Q: What does ML-r²SCAN+rVV10 with HSE06 band edges give for copper (111)/calcium orthogermanate (010) (remark: this method failed a lab check)?
A: The electron barrier is 1.63 eV.